At the ML-r2SCAN with HSE06 band edges level, Lu on Mg's site in Lu2MgWO4N2 (P21) (remark: further charges may be stable) shows an ε(0/+) − Ev of 3.37 eV.

According to ML-r²SCAN, a-SiLaTiOx (Si:La:Ti = 86:9:5) (remark: a learned potential made the glass) has a formation energy of -3.00 eV per atom.

At the ML-r²SCAN level, Rb3Zn2NiF9 (P-3m1) shows a shear modulus of elasticity of 38.5 GPa.

According to ML-HSE06, Ca2Pr2BSbPt2 (Cm, no. 8) (remark: 4f levels left out) has an estimated band gap of 0.00 eV.

According to ML-r2SCAN with HSE06 band edges, the point defect Al_Be in diberyllium carbide (Be2C) (Fm-3m, no. 225) (remark: further charges may be stable) has an ε(0/+) − Ev of 1.87 eV.

At the ML-r2SCAN+U level, Ni2GaF7 (C2221, no. 20) shows an enthalpy of formation of -2.52 eV per atom.

At the ML-r²SCAN level, BiNbS4 (C2/c, no. 15) (remark: without LO-TO splitting) shows a top zone-centre optical mode of 400 cm^-1.

At the ML-r2SCAN+U+rVV10 level, NbVO4 (I41/a, no. 88) shows a shear modulus of elasticity of 86 GPa.

According to an ML model of a learned potential, a-Ga–Te–Se (18 at.% Ga, 41 at.% Te and 41 at.% Se) has a volumetric mass density of 5.06 g/cm3.

According to ML-r²SCAN, the (107) face of La3CuZn3 (Imm2, no. 44) has a work function φ of 3.10 eV.

According to ML-r2SCAN+rVV10, single-layer GaS on a ZrSiSe electrode has a Wad (unrelaxed) of 0.25 J/m2.

According to ML-r²SCAN, the point defect V_Ba^{0} in Ba2PtP3 (P21/c, no. 14) (Ba-rich chemical potentials) has a formation energy E_f of 4.14 eV.